{"compound": "ordered In1.5Ga0.5O3", "space_group": "Cmc21", "method": "ML-r2SCAN+rVV10", "bulk modulus [GPa]": 167}
{"compound": "cubic perovskite ThTaN3(211) slab", "system": "from the bulk band edges", "method": "ML-DFT (r2SCAN)", "ionization potential [eV]": 4.61}
{"compound": "CaFeTe2S2", "space_group": "P4/ncc", "method": "ML-HSEsol", "predicted band gap [eV]": 0.06}
{"compound": "melt-quenched amorphous W0.52Hf0.3Ni0.18", "method": "ML-DFT (r2SCAN)", "remark": "a learned potential made the glass", "formation energy [eV/atom]": 0.16}
{"compound": "Y3AlO6", "space_group": "Cmc21", "system": "N on O's site", "method": "ML-r2SCAN with HSE06 band edges", "remark": "further charges may be stable", "transition level above valence band (0/-1) [eV]": 2.21}
{"compound": "1L-MoTe2 channel with an amorphous Ti0.7Tm0.3O1.85 dielectric", "method": "ML-r2SCAN with hybrid band edges", "remark": "a learned potential made the glass; this method failed a lab check; 4f levels left out", "electron barrier [eV]": 0.53}
{"compound": "Y4Hf3O12", "space_group": "P-1", "system": "Mg incorporated on the Y sublattice, in the growth that favours it most", "method": "ML-r2SCAN with HSE06 band edges", "remark": "further charges may be stable", "formation energy with Fermi level in mid gap [eV]": 0.22}
{"compound": "La2NiRh", "space_group": "Amm2", "method": "ML-DFT (r2SCAN)", "formation energy [eV per atom]": -0.51}
{"compound": "double-layer TaRuTe4", "method": "ML-r2SCAN+rVV10", "remark": "this method failed a lab check", "work of separation [J/m²]": 0.365}
{"compound": "ZnCd3Ag2SnTe7", "space_group": "P-1", "system": "Te on Ag's site", "method": "ML-hybrid DFT (HSE06)", "remark": "further charges may be stable", "transition level above valence band (+1/0) [eV]": 0.63}
{"compound": "KNbS3", "space_group": "Pbcm", "method": "ML-r2SCAN+rVV10", "mean lattice thermal conductivity with one isotope of each element at 300 K by the Boltzmann equation in r2SCAN [W/(m K)]": 1.15}
{"compound": "Bi2CuSbS5", "space_group": "Cmc21", "system": "Bi vacancy", "method": "ML-DD-RSH-CAM", "remark": "further charges may be stable", "transition level above valence band (0/-1) [eV]": 0.14}
{"compound": "Cr(110) coating on B-ended rhenium diboride-structured ReB2(0001)", "method": "ML-r2SCAN+rVV10", "remark": "this method failed a lab check", "work of separation [J/m²]": 4.34}
{"compound": "glassy Si–B–C (6 at.% Si, 14 at.% B and 80 at.% C, 2.232 g/cc)", "method": "ML-r2SCAN+rVV10", "remark": "a learned potential made the glass", "formation energy [eV/atom]": 0.52}
{"compound": "Fr3YGa2S6O24", "space_group": "Cmm2", "method": "ML-DFT (r2SCAN)", "hole mass [m_e]": 16.5}
{"compound": "Si20H28N2O4", "space_group": "P-1", "method": "ML-r2SCAN+rVV10", "mean electron effective mass [electron masses]": 2.55}